Predictions of a model fitted to DFT for real and hypothetical materials:

formula	symmetry	theory	compression modulus [GPa]
Ca6Pd2In	Immm	ML-r2SCAN	33.9